Estimates from a network trained on simulations for real and hypothetical materials (not first-principles results).

CaO/Si3Ge gate stack / ML-r²SCAN with hybrid band edges (remark: a learned potential made the glass; this method failed a lab check) / electron barrier: 1.30 eV
tetragonal CuGaSe2(101) on a hexagonal WSe2(0001) substrate / ML-r²SCAN+rVV10 (remark: this method failed a lab check) / work of separation: 0.22 J/m²
LiCaNO4 [#63] / ML-r2SCAN / shear modulus: 34.3 GPa
CdSi9SnN14 [#147], at T = 300 K / ML-r2SCAN / isotopically pure lattice thermal conductivity: 21.7 W/(m K)